Estimates, from a fitted model

# ML-estimated bandgap [electron volts]; ML-estimated polycrystalline bulk modulus [GPa]; ML-estimated energy of formation [eV/at.]
Tb2Bi3H3O9: 2.98, 75, -1.93
Zn$_{4}$Sn$_{2}$SbP$_{2}$N$_{5}$: 1.38, 91, -0.27
Ir$_{0.6432}$Nb$_{0.0268}$S$_{2}$: 1.53, 109, -0.48
Sc$_{2}$Tl$_{0.1}$SiAg$_{1.9}$Se$_{6}$: 1.51, 55, -1.06
Bi$_{0.02}$Sb$_{0.02}$Te$_{0.06}$Pb$_{0.98}$Se$_{0.98}$: 0.24, 50, -0.47
Sb4GaBr4: 1.53, 15.9, -0.52
Cs$_{3}$Bi$_{0.3}$Sb$_{1.7}$Br$_{9}$: 2.45, 13.2, -1.31
Ba$_{1.5}$O$_{9}$Ru$_{2}$Sr$_{1.5}$Zr: 0.60, 156, -2.60
KZrAgSe$_{3}$ (Pnma, no. 62): 1.23, 35.9, -1.21
Na$_{0.25}$Li$_{0.75}$CdAs: 0.61, 48.7, -0.52
MgBr: 3.02, 28.4, -1.37
Al$_{0.25}$AgIn$_{0.75}$Se$_{2}$ (I$\bar{4}$2d, no. 122): 1.57, 47.7, -0.53
InS6SbSr2 (P21/c): 1.94, 48.5, -1.26
Ta$_{3}$CsSr$_{2}$Se$_{10}$: 1.02, 29.7, -1.26
Sr$_{6}$PdO$_{8}$ (Fm$\bar{3}$m, no. 225): 2.20, 105, -2.64
Rb$_{2}$Zr$_{6}$C$_{2}$N$_{6}$O$_{7}$: 3.49, 112, -2.26
Cu$_{2}$Zn$_{0.27}$Hg$_{0.73}$SnS$_{4}$ (I$\bar{4}$, no. 82): 1.00, 68, -0.44
AlCoGe$_{2}$O$_{6}$: 3.54, 153, -2.19
CsPbBr$_{1.7}$Cl$_{1.3}$: 2.56, 17.6, -1.53
Ga0.7Rh0.3O2: 1.29, 207, -1.53
Bi0.6As1.4Te3Cu0.05: 0.45, 36.4, -0.09
MgCdSi2P4: 2.23, 86, -0.42
Rh$_{2}$SO$_{6}$ (P4$_{2}$/mnm, no. 136): 1.98, 148, -1.15
In$_{4}$Be$_{5}$Te$_{4}$S$_{7}$: 2.35, 46.4, -0.76
VIO$_{3}$: 1.63, 29.2, -1.68
Li$_{0.5}$Sn$_{0.2}$Ge$_{0.8}$Pb$_{1.75}$S$_{4}$: 1.95, 33.5, -0.60
NaCdIn$_{0.05}$B$_{0.95}$S$_{3}$: 3.00, 34.8, -0.85
Cs$_{3}$Sb$_{0.2}$Bi$_{1.8}$Cl$_{9}$: 3.04, 13.8, -1.62
Li$_{2}$V$_{4}$O$_{11}$: 2.02, 57, -2.39
CaAgSb$_{0.2}$P$_{0.8}$: 0.73, 70, -0.81
C$_{4}$H$_{2}$OTe: 1.86, 11.6, 0.03
Cs$_{1.98}$Rb$_{0.02}$NaFeCl$_{6}$: 2.28, 21.8, -1.85